Estimates from a network trained on simulations for possibly hypothetical materials (not first-principles results)

compound & symmetry & theory & absorptive part of the interband relative permittivity at 1.5 eV \\
\hline
LaMgPtSn$_{2}$ & I$\bar{4}$m2, no. 119 & ML-DFT (r2SCAN) & 22 \\
Co$_{5}$In$_{2}$B$_{4}$ & Amm2, no. 38 & ML-DFT (r2SCAN) & 23 \\